Estimated by a model fitted to DFT

The Nb_Si-S_C pair in 3C-SiC was studied in ML-estimated HSE06, where its binding energy of the complex formed via Nb_Si(+1) + S_C(+2) → Nb_Si–S_C(+3) equals -0.55 eV. Cd on the Al site next to substitutional Zr on the Al sublattice in θ-Al2O3 was studied in ML-predicted HSE06 (remark: shallow levels aren't counted), where its -1/-2 level, VBM-referenced equals 6.26 eV. The Li_Zn-Mn_i complex in crystalline InGaZnO4, with Ga and Zn ordered in rows was studied in estimated HSE06, where its defect-pair binding energy for Li_Zn(-1) + Mn_i(+2) → Li_Zn–Mn_i(+1) equals 1.39 eV. Vacancy-mediated Ga_Ge (V_Ge partner) in the +1 charge state in Ge in Fd-3m (diamond-cubic) was studied in ML-estimated r2SCAN, where its energy barrier for diffusion (excluding formation) equals 1.07 eV. Within ML-HSE06, substitutional P paired with interstitial vanadium in diamond cubic Si (remark: shallow levels aren't counted) is found to have a (+/0) donor level above the valence band of 0.82 eV. Within ML-estimated HSE06, the nearest-neighbour pair of one Cl atom in place of a host O atom and the La_Ga substitutional defect in β-Ga2O3 is found to have a binding energy, neutral complex from neutral partners of 0 eV. Within surrogate HSE06, substitutional As on the Ga sublattice next to Mo at a Ga site in hexagonal GaN (remark: shallow levels aren't counted) is found to have a ε(+3/+2) − E_V of 1.55 eV. Within ML-estimated HSE06, the Sc_Al-Sr_La pair in rhombohedral perovskite LaAlO3 is found to have a binding energy with pair and constituents neutral of 0.13 eV. Within ML-predicted r2SCAN, the interstitial F atom in charge state +1 in MoS2 (bulk 2H) is found to have a migration barrier of 1.12 eV. Ag on the Si site next to interstitial H in zinc-blende SiGe in F-43m (an ordered alloy) was studied in estimated HSE06 (remark: shallow levels aren't counted), where its transition level above valence band (0/-1) equals 0.55 eV. The 1NN complex of substitutional Cl on the O site with N substituting for O in cubic Y2O3 in Ia-3 was studied in ML-estimated HSE06, where its binding energy of the complex formed via Cl_O(0) + N_O(-1) → Cl_O–N_O(-1) equals 0.14 eV. Se on N's site next to interstitial H in wurtzite AlN was studied in ML-estimated HSE06 (remark: shallow levels aren't counted), where its transition level above valence band (+2/0) equals 2.61 eV. Within ML-HSE06, a complex of substitutional Al on the Zr site and the Fe interstitial at nearest-neighbour separation in baddeleyite (ZrO2) (remark: shallow levels aren't counted) is found to have a 0/-1 thermodynamic level (from VBM) of 4.11 eV. Within ML-estimated HSE06, interstitial N diffusion in GaSb in F-43m (zinc-blende, charge -2) is found to have an energy barrier for diffusion (excluding formation) of 1.04 eV. Mg at a site normally held by B directly beside the V_N defect in cubic BN was studied in surrogate HSE06 (remark: shallow levels aren't counted), where its ε(0/-1) referenced to the valence band edge equals 4.84 eV. Within surrogate HSE06, a nearest-neighbor pair of Sr substituting for Hf and substitutional I on the O sublattice in monoclinic HfO2 in P21/c (remark: shallow levels aren't counted) is found to have a ε(+1/-1) above the valence band maximum of 1.75 eV. Within ML-estimated r2SCAN, Br in interstitial configuration [-1] in CdTe in F-43m (zinc-blende) is found to have a rate-limiting migration barrier of 0.85 eV. Within ML-estimated HSE06, a calcium atom occupying an indium site paired with a Hf_In substitution in bixbyite In2O3 is found to have a fixed-charge binding energy for Ca_In(-1) + Hf_In(+1) → Ca_In–Hf_In(0) of 0.54 eV. Within ML-predicted r2SCAN, Ru migration by the vacancy mechanism in TiC in Fm-3m (rock-salt, on Ti's site, paired with a vacancy of Ti) is found to have a migration enthalpy of 5.08 eV. The Y_Ca-V_F pair in fluorite CaF2 was studied in surrogate HSE06, where its binding energy evaluated at the conduction band's bottom equals 0.09 eV. A nearest-neighbor pair of an O vacancy and substitutional Sc on the Si sublattice in hafnon, HfSiO4 was studied in estimated HSE06 (remark: shallow levels aren't counted), where its -2/-3 ionization level above the VBM equals 6.86 eV. Within ML-estimated HSE06, the C_O-Re_Ce complex in fluorite CeO2 (remark: shallow levels aren't counted) is found to have a ε(+8/+7) − E_V of 0.85 eV. The Hf_In-Sn_In pair in zinc-blende InP in F-43m was studied in estimated HSE06, where its neutral-state association energy equals -0.29 eV. Migration of the vanadium interstitial in α-quartz SiO$_{2}$ (+3 charge state) was studied in ML-estimated r2SCAN meta-GGA, where its migration barrier equals 0.56 eV. As on the Nb site paired with a Nb vacancy in Nb (bcc) was studied in ML-estimated r2SCAN, where its migration barrier equals 1.08 eV. Within ML-predicted HSE06, a nearest-neighbor pair of a Fe_i interstitial and niobium substituting for zinc in ZnTe in F-43m (remark: shallow levels aren't counted) is found to have a transition level above valence band (+1/0) of 1.21 eV. Within surrogate HSE06, one Si atom in place of a host As atom as a nearest neighbour of Mn at a site normally held by Ga in zinc-blende GaAs is found to have a binding energy associated with Mn_Ga(+1) + Si_As(-1) → Mn_Ga–Si_As(0) of 0.53 eV. Within surrogate HSE06, Ge substituting for C paired with Te at a site normally held by C at nearest-neighbour distance in diamond (remark: shallow levels aren't counted) is found to have a +2/+1 thermodynamic level (from VBM) of 2.67 eV. Within surrogate r2SCAN, the Y_Be-V_Be pair [-1] in BeO (wurtzite) is found to have a migration barrier of 2.48 eV. The +2 state of vacancy-mediated S_O (V_O partner) in Sc2O3 in Ia-3 (bixbyite) was studied in ML-estimated r2SCAN, where its activation energy for migration equals 1.95 eV. Within estimated HSE06, the Zr_Si-Cr_i complex in sinoite (Si2N2O) (remark: shallow levels aren't counted) is found to have a thermodynamic 0/-1 level above the valence band of 5.37 eV. Within ML-HSE06, the 1NN complex of a single Al atom replacing Hf with the Ti_Zr substitutional defect in Hf0.5Zr0.5O2 in hafnia's polar orthorhombic form, with Hf and Zr in alternate (001) planes is found to have a binding energy with the Fermi level at the conduction band's bottom of -0.14 eV.